# Neural-network predictions for possibly hypothetical materials

Y6Al2SnGe3Pt4 [P-3m1] by ML-r2SCAN -> lowest principal unscreened plasma frequency 1.82 eV
LiRh2Au2In7 [C2/m] by ML-r2SCAN -> lowest principal unscreened plasma frequency 3.92 eV
CaRhAl3 [P4/nmm] by ML-r2SCAN -> lowest principal unscreened plasma frequency 3.22 eV
TmZnGe [P6_3/mmc] by ML-r2SCAN -> lowest principal unscreened plasma frequency 2.17 eV
YSc5Ga3 [P6_3/mcm] by ML-r2SCAN -> lowest principal unscreened plasma frequency 1.89 eV
Y2Ni12B7 [P-6] by ML-r2SCAN -> lowest principal unscreened plasma frequency 1.93 eV
V2InSb2 [Cmc21] by ML-r²SCAN+rVV10 -> lowest principal unscreened plasma frequency 1.19 eV
CaPtGe2 [P2/m] by ML-r2SCAN -> lowest principal unscreened plasma frequency 2.98 eV
CaRu2C2 [C2/m] by ML-r2SCAN -> lowest principal unscreened plasma frequency 2.45 eV
Ca2Pu2Ni4Ge5Au3 [Pmc2_1] by ML-r2SCAN -> lowest principal unscreened plasma frequency 1.37 eV
Y3Ir3Ru6PtAu2 [Cm] by ML-r2SCAN -> lowest principal unscreened plasma frequency 2.22 eV
Sr2Pt4InZn3 [P-4m2] by ML-r2SCAN -> lowest principal unscreened plasma frequency 3.74 eV